Ni2P on GaSb(110)
functional: ML-r2SCAN
interface energy: 0.74 J/m2

rhombohedral Bi<sub>2</sub>NiMgCa in R3m, No. 160
functional: ML-HSE06+D3
estimated energy gap: 0.00 eV